Surrogate-model predictions for possibly hypothetical materials:

Compound, Symmetry, Functional, Remark, Minimum lattice thermal conductivity [W/(m K)]
Sr2ScHP4O14, "P-1, #2", ML-DFT (r2SCAN), -, 1.3
ordered AuGa1.5Al0.5, "P-4m2, #115", ML-DFT (r2SCAN), "probably metallic, and in good metals electrons carry most of the heat", 0.55
CaMnSbF, "P4/nmm, #129", ML-DFT (r2SCAN), -, 0.67
Ba3Ca6Al10Ag5, "C2/m, #12", ML-DFT (r2SCAN), "probably metallic, and in good metals electrons carry most of the heat", 0.60
TaMn3Pt12, "P4/mmm, #123", ML-DFT (r2SCAN), "probably metallic, and in good metals electrons carry most of the heat", 0.82
Ti9S2, "I41/amd, #141", ML-DFT (r2SCAN), "probably metallic, and in good metals electrons carry most of the heat", 1.2
TiFe6Si6, P6/mmm, ML-DFT (r2SCAN), "probably metallic, and in good metals electrons carry most of the heat", 1.8
Zr6NbCu, I4/mmm, ML-DFT (r2SCAN), "probably metallic, and in good metals electrons carry most of the heat", 0.66
CuZn(SeO3)2, P21/c, ML-DFT (r2SCAN), -, 1.0
Sc5Ni2Ir, "I4/mcm, #140", ML-DFT (r2SCAN), "probably metallic, and in good metals electrons carry most of the heat", 0.64
ThPd4, "I4/mmm, #139", ML-DFT (r2SCAN), "probably metallic, and in good metals electrons carry most of the heat", 0.67
SrTa2FePo, "P-1, #2", ML-DFT (r2SCAN), "probably metallic, and in good metals electrons carry most of the heat", 0.45